Output of a DFT surrogate for materials that may not exist:

[an ML model of a dielectric-dependent hybrid+SOC] β-Ga₂O₃/β-AlIn₀.₂₅Ga₀.₇₅O₃ interface, (001) orientation, at the in-plane lattice constant of β-Al₀.₅Ga₁.₅O₃ (remark: this method failed a lab check): valence-band offset (β-Ga₂O₃ minus β-AlIn₀.₂₅Ga₀.₇₅O₃) = 0.11 eV
[ML-r2SCAN with HSE06's shift] glassy (P₂O₅)₀.₇₃(Al₂O₃)₀.₂₁(B₂O₃)₀.₀₆ (remark: a learned potential made the glass; this method failed a lab check): estimated optical band gap (Tauc) = 7.58 eV
[ML-r2SCAN] W3Ta3Al2 (R32), (10-14) surface: surface energy per unit area = 2.80 J m-2
[ML-r2SCAN+rVV10 with HSE06 band edges] LuMg (110) (Pm-3m) on top of LaTaO₄ (001) (P2₁/c) (remark: this method failed a lab check): Schottky barrier to the conduction band = 0.54 eV
[ML-PBEsol] cubic ordered Sr₀.₅Ca₀.₅Pt₁₂ (Fm-3m): modulus of rigidity = 63 GPa
[ML-HSE06] monoclinic F₁₄FeNpRb₅ (C2): estimated electronic band gap = 2.46 eV
[ML-r2SCAN on a learned potential's paths] orthorhombic Ag₂BaSe₄Si (I222), Baᵢ migration, ion charge: 1, path: the easiest: diffusion barrier = 0.59 eV
[an ML model of the study of adsorption in HSE06+D4 (starting from r2SCAN's structures)] rhombohedral B₂CoO₆Sn (R-3), (01-1-1) surface: E_ads of H₂O (HSE06+D4) = -1.17 eV
[ML-GW (G0W0 from HSE06)] Cs3MnGa2O6(OH)4 (C2): estimated electronic band gap = 4.04 eV
[ML-r2SCAN] orthorhombic Au₂CdS₄Sn (Pmma): ion-clamped dielectric constant (r²SCAN) = 7.11
[ML-r2SCAN] Co2HgSe3 (C2/c): ion-clamped dielectric constant (r²SCAN) = 14.8
[ML-r2SCAN] rhombohedral Ge₁₂Rh₉V₂Y₄Zn (R3m), (11-20) surface: surface energy per unit area = 1.37 J m-2
[ML-r2SCAN+rVV10] orthorhombic Ni₂O₇Sb₂ (Pmmn): modulus of rigidity = 87 GPa
[ML-r2SCAN] tetragonal Ga₃NiPd₁₀ZnZr (P4mm): modulus of rigidity = 56 GPa
[ML-r2SCAN] Pt₃Tc gate electrode on amorphous Al₂O₃ (remark: a learned potential made the glass): unrelaxed work of separation = 1.51 J m-2
[ML-HSE06] cubic Na₃O₄Ta (P-43n): estimated electronic band gap = 5.61 eV